Estimates for ideal, clean interfaces

| crystal | functional | work of separation (WoS) [J m-2] |
|---|---|---|
| LiAlSi(110) on tetragonal GeO2(110) | ML-predicted r2SCAN+rVV10 | 1.31 |